In0.1875Al0.8125As0.875Sb0.125/In0.6875Ga0.3125As on InP(001)
functional: ML-HSE06 with spin–orbit coupling
remark: this method failed a lab check
hole barrier from the first layer into the second: -0.26 eV

BiCuSe2 (Pnma), (201) surface, from the bulk band edges
functional: ML-r2SCAN+rVV10
ionization potential: 4.88 eV